# Machine-learning estimates for possibly hypothetical materials (not simulated directly)

With ML-DFT-HSE06, we obtain for K₃TmV₂O₈(111) (P2) (from the bulk band edges) (remark: 4f levels left out) an E_vac − E_VBM of 6.9 eV. With ML-DFT-r2SCAN, we obtain for Zr₄SnC₂S (P6̄m2) a plasma energy of 3.8 eV. With ML-DFT-HSE06, we obtain for AuRaLaTeO₆ (F4̄3m) an estimated band gap Eg of 2.3 eV. With ML-r2SCAN+rVV10, we obtain for I4/mmm In(101) on Fm-3m ScSb(100) (remark: this method failed a lab check) a work of separation W_sep of 0.9 J/m². With ML-DFT-HSE06, we obtain for Sb-site C in Bi₃SbO₇ (P1̄) (remark: further charges may be stable) an ε(-1/0) − Ev of 0.7 eV. Calculations on Li(110) on a corundum-structured Al₂O₃(0001) substrate with ML-r2SCAN+rVV10 with HSE06 band edges yield an electron injection barrier of 2.7 eV. Calculations on Si0.6875Ge0.3125/ZnSe0.375Te0.625 on Si0.53125Ge0.46875(001) with ML-HSE06+SOC (remark: this method failed a lab check) yield an Ec(ZnSe₀.₃₇₅Te₀.₆₂₅) - Ec(Si₀.₆₈₇₅Ge₀.₃₁₂₅) of 0.5 eV. With ML-r2SCAN, quasi-harmonic to first order, we obtain for CaCd₂O₃ (Immm) a r²SCAN orientation-averaged coefficient of linear thermal expansion at room temperature of 12 ×10⁻⁶ K⁻¹.